Surrogate-model predictions

At the surrogate r2SCAN+rVV10 level, MnIr (110) [P4/mmm] on top of HgCdTe2 (100) [P-4m2] [zincblende (110)] (remark: this method failed a lab check: work of separation) shows a work of separation of 1.91 J/m^2.
At the surrogate r2SCAN+rVV10 level, P63/mmc LiNbO2(0001) on Pnma LaFeO3(110) shows a work of separation of 1.62 J/m^2.
At the surrogate r2SCAN+rVV10 level, Ni3Sn4 (20-1) [C2/m] on top of HfO2 (111) [Fm-3m] (remark: this method failed a lab check: work of separation) shows a work of separation of 0.58 J/m^2.
According to surrogate r2SCAN+rVV10, Pb(001) on SrHfO3(001) (orthorhombic perovskite structure) (remark: this method failed a lab check: a work of adhesion's change between two substrates) has a work of separation of 0.55 J/m^2.
According to surrogate r2SCAN+rVV10, B6P (10-11) [R-3m] on top of BaSb2O6 (10-11) [P-31m] has a work of separation of 2.63 J/m^2.
At the surrogate r2SCAN+rVV10 level, SrO (100) [Fm-3m] on top of Si3Ge (110) [P-4m2] [diamond structure (100)] shows a work of separation of 0.92 J/m^2.
At the surrogate r2SCAN+rVV10 level, TmAu (110) [Pm-3m] on top of NbRu (111) [P4/mmm] shows a work of separation of 3.44 J/m^2.
At the surrogate r2SCAN+rVV10 level, Ti3O (10-10) [P-31c] on top of VRh3 (110) [Pm-3m] shows a work of separation of 5.15 J/m^2.